Learned estimates of DFT results for possibly hypothetical materials

ZnSe/InAs0.125P0.875 on Al0.0625Ga0.9375Sb(001) by ML-HSE06+SOC (remark: this method failed a lab check) → VBO (first layer relative to the second layer) -0.3 eV
In$_{0.125}$Al$_{0.875}$As$_{0.125}$Sb$_{0.875}$/In$_{0.5625}$Al$_{0.4375}$As heterojunction on GaSb(110) by ML-HSE06+SOC (remark: this method failed a lab check) → VBO (first layer relative to the second layer) 0.4 eV
Si$_{0.1875}$Ge$_{0.8125}$/Si$_{0.8125}$Ge$_{0.1875}$ heterojunction on Ge$_{0.9}$Sn$_{0.1}$(001) by ML-HSE06+SOC (remark: this method failed a lab check) → VBO (first layer relative to the second layer) 0.3 eV
Zn$_{0.5625}$Cd$_{0.4375}$S$_{0.5625}$Te$_{0.4375}$/In$_{0.5625}$Ga$_{0.4375}$As heterojunction on InP(001) by ML-HSE06+SOC (remark: this method failed a lab check) → VBO (first layer relative to the second layer) -0.5 eV
AlAs0.75P0.25/AlAs0.6875P0.3125 on Ge(110) by ML-HSE06+SOC (remark: this method failed a lab check) → VBO (first layer relative to the second layer) 0.0 eV
In$_{0.125}$Ga$_{0.875}$N/AlN heterojunction on GaN(10$\bar{1}$0) by ML-HSE06+SOC (remark: this method failed a lab check) → VBO (first layer relative to the second layer) 0.8 eV
In0.25Al0.125Ga0.625N/GaN on In0.0625Ga0.9375N(0001) by ML-HSE06+SOC (remark: this method failed a lab check) → VBO (first layer relative to the second layer) 0.2 eV
GaP$_{0.5}$Sb$_{0.5}$/Hg$_{0.25}$Zn$_{0.25}$Mg$_{0.5}$Se heterojunction on InAs(001) by ML-HSE06+SOC (remark: this method failed a lab check) → VBO (first layer relative to the second layer) 1.3 eV
Si$_{0.84375}$Ge$_{0.15625}$/Si$_{0.34375}$Ge$_{0.65625}$ heterojunction on Si$_{0.375}$Ge$_{0.625}$(001) by ML-HSE06+SOC (remark: this method failed a lab check) → VBO (first layer relative to the second layer) -0.3 eV
ZnS/Si$_{0.84375}$Ge$_{0.15625}$ heterojunction on InP(110) by ML-HSE06+SOC (remark: this method failed a lab check) → VBO (first layer relative to the second layer) -1.3 eV
Cd$_{0.8125}$Mg$_{0.1875}$S$_{0.125}$Te$_{0.875}$/Hg$_{0.0625}$Cd$_{0.4375}$Mg$_{0.5}$Te heterojunction on CdTe(001) by ML-HSE06+SOC (remark: this method failed a lab check) → VBO (first layer relative to the second layer) 0.1 eV
Al0.25Ga0.75N/In0.1875Al0.5Ga0.3125N on GaN(0001) by ML-HSE06+SOC (remark: this method failed a lab check) → VBO (first layer relative to the second layer) -0.1 eV
Si$_{0.15625}$Ge$_{0.84375}$/InAs$_{0.5}$P$_{0.5}$ heterojunction on Si(110) by ML-HSE06+SOC (remark: this method failed a lab check) → VBO (first layer relative to the second layer) 0.3 eV
GaAs$_{0.9375}$P$_{0.0625}$/Al$_{0.625}$Ga$_{0.375}$As$_{0.8125}$P$_{0.1875}$ heterojunction on Al$_{0.5}$Ga$_{0.5}$P(001) by ML-HSE06+SOC (remark: this method failed a lab check) → VBO (first layer relative to the second layer) 0.5 eV
GaSb/In0.1875Al0.125Ga0.6875Sb on GaSb(110) by ML-HSE06+SOC (remark: this method failed a lab check) → VBO (first layer relative to the second layer) 0.0 eV
In0.75Ga0.25P/In0.25Al0.75P on GaSb(001) by ML-HSE06+SOC (remark: this method failed a lab check) → VBO (first layer relative to the second layer) 0.2 eV